| crystal | space group | case | theory | surface energy [J m⁻²] |
|---|---|---|---|---|
| La4AuN2 | Cmcm | (001) face | ML-r2SCAN | 0.8 |
| rhenium tribromide | P21/m | (100) face | ML-r²SCAN+rVV10 | 0.1 |
| zirconium pyroarsenate | P21 | (10-2) face | ML-r2SCAN | 0.8 |
| Ca2GaSi | Amm2 | (011) face | ML-r2SCAN | 0.9 |
| ordered HgAs1.5P0.5 | P21 | (301) face | ML-r²SCAN+rVV10 | 0.5 |
| ScBiS | P4/nmm | (100) face | ML-r²SCAN+rVV10 | 0.6 |
| Sc3Rh6Ga5 | Pmmn | (001) face | ML-r2SCAN | 1.6 |
| ThAlGe2 | P-3m1 | (01-12) face | ML-r2SCAN | 0.8 |
| Zr2Al3 | Fdd2 | (131) face | ML-r²SCAN+rVV10 | 2.1 |
| Pr2C2Te | Pnma | (101) face | ML-PBEsol | 0.8 |
| WCrPd2 | Amm2 | (104) face | ML-r2SCAN | 2.0 |
| IrAsSe | P213 | (110) face | ML-r²SCAN+rVV10 | 2.0 |